According to ML-r2SCAN+rVV10 with HSE06 band edges, Fm-3m Ag(110) on P212121 BaGeO3(001) (remark: this method failed a lab check) has an electron barrier height of 1.50 eV.

At the ML-r2SCAN with HSE06 band edges level, the interface between ScSb and 3C-SiC (001) (remark: this method failed a lab check) shows an electron barrier height of 0.36 eV.

According to ML-r2SCAN+U, trigonal RbSrCr₂FeO₇ in #156 has a modulus of elasticity in shear of 82 GPa.

According to ML-r2SCAN+rVV10, tetragonal ZnAgPd₂ in #122 has a bulk modulus B0 of 149 GPa.